ML-DFT-r2SCAN gives AgAs<sub>2</sub>P<sub>2</sub>HO<sub>11</sub> (space group P-6, No. 174) (remark: without LO-TO splitting) a top zone-centre optical mode of 2125 cm⁻¹. an ML model of a learned potential predicts that glassy Ge–As–S (10 at.% Ge, 7 at.% As and 83 at.% S) has a specific mass of 2.3 g/cc. ML-DFT-r2SCAN gives a (100)-oriented YSbS<sub>3</sub> surface (space group Pna2<sub>1</sub>, No. 33) a specific surface energy of 0.4 J m-2. an ML model of a dielectric-dependent hybrid + spin-orbit coupling gives a La<sub>0.5</sub>Bi<sub>0.5</sub>Sc<sub>0.25</sub>Lu<sub>0.75</sub>O<sub>3</sub>/KNbO<sub>3</sub> heterostructure (substrate: Ba<sub>0.5</sub>Pb<sub>0.5</sub>SnO<sub>3</sub>(001)) (remark: this method failed a lab check) a valence-band edge of La<sub>0.5</sub>Bi<sub>0.5</sub>Sc<sub>0.25</sub>Lu<sub>0.75</sub>O<sub>3</sub> above that of KNbO<sub>3</sub> of 0.6 eV. ML-DFT-r2SCAN gives paired Pt-on-Tl and Tl-on-Pt antisites in Sr<sub>4</sub>PtTl<sub>3</sub> (space group P4/mmm, No. 123) (charge: 0) a swap energy ΔE<sub>swap</sub> for two nearby atoms of 0.7 eV. ML-r²SCAN+rVV10 predicts that PdPt<sub>2</sub>Bi<sub>4</sub> (space group C2/m, No. 12) has a shear modulus of 29 GPa. ML-DFT-r2SCAN predicts that a neutral Sn vacancy in Ti<sub>10</sub>V<sub>3</sub>Sn<sub>2</sub>Ir<sub>6</sub> (space group I4/mmm, No. 139) (Sn-rich chemical potentials) has a formation energy of 2.5 eV. ML-PBE0 predicts that Li<sub>2</sub>BaGeSe<sub>4</sub> (space group I-42m, No. 121) has a predicted bandgap energy of 2.9 eV. ML-rev-vdW-DF2 gives Ag<sub>2</sub>(BF<sub>4</sub>)F<sub>2</sub> (space group Pm, No. 6) a shear modulus of 9 GPa. ML-r²SCAN+D3 gives glassy germanium-tellurium (25 at.% Ge and 75 at.% Te) (remark: a learned potential made the glass) a predicted band gap E<sub>g</sub> excluding band-tail states of 0.9 eV. ML-r²SCAN+rVV10 with HSE06 band edges gives Te-site F in alpha-GaGeTe (defect formation energy minimized over growth conditions) (remark: further charges may be stable) a formation energy with the Fermi level at midgap of 1.5 eV. ML-DFT-HSE06 gives In<sub>3</sub>Sn<sub>3</sub>Ge<sub>3</sub>As<sub>3</sub>S (space group P-4m2, No. 115) a predicted bandgap energy of 0.0 eV.